{"compound": "monolayer PtTe2 on Pt(100)", "method": "ML-r2SCAN+rVV10 with HSE06 band edges", "remark": "this method failed a lab check", "E_c − E_F at the interface [eV]": 1.0}
{"compound": "monolayer WSi2N4 on Sb(0001)", "method": "ML-r2SCAN+rVV10 with HSE06 band edges", "remark": "this method failed a lab check", "E_c − E_F at the interface [eV]": 1.2}
{"compound": "monolayer phosphorene on RuO2(110)", "method": "ML-r2SCAN+rVV10 with HSE06 band edges", "remark": "this method failed a lab check", "E_c − E_F at the interface [eV]": 0.4}
{"compound": "Ru(0001)/monolayer PtSe2", "method": "ML-r2SCAN+rVV10 with HSE06 band edges", "remark": "this method failed a lab check", "E_c − E_F at the interface [eV]": 1.1}
{"compound": "monolayer WSe2 on IrO2(110)", "method": "ML-r2SCAN+rVV10 with HSE06 band edges", "remark": "this method failed a lab check", "E_c − E_F at the interface [eV]": 1.7}
{"compound": "Pd(110)/monolayer WSi2N4", "method": "ML-r2SCAN+rVV10 with HSE06 band edges", "remark": "this method failed a lab check", "E_c − E_F at the interface [eV]": 1.0}
{"compound": "NbC(100)/monolayer MoTe2", "method": "ML-r2SCAN+rVV10 with HSE06 band edges", "remark": "this method failed a lab check", "E_c − E_F at the interface [eV]": 0.3}
{"compound": "TiN(100)/monolayer SnS", "method": "ML-r2SCAN+rVV10 with HSE06 band edges", "remark": "this method failed a lab check", "E_c − E_F at the interface [eV]": 0.3}
{"compound": "TiN(100)/monolayer GaSe", "method": "ML-r2SCAN+rVV10 with HSE06 band edges", "remark": "this method failed a lab check", "E_c − E_F at the interface [eV]": 0.3}
{"compound": "Au(110)/monolayer MoSSe (S side down)", "method": "ML-r2SCAN+rVV10 with HSE06 band edges", "remark": "this method failed a lab check", "E_c − E_F at the interface [eV]": 0.4}
{"compound": "Ti(0001)/monolayer SnO", "method": "ML-r2SCAN+rVV10 with HSE06 band edges", "remark": "this method failed a lab check", "E_c − E_F at the interface [eV]": 1.6}
{"compound": "Ti3C2Cl2/monolayer MoSSe (Se side down)", "method": "ML-r2SCAN+rVV10 with HSE06 band edges", "remark": "this method failed a lab check", "E_c − E_F at the interface [eV]": 1.0}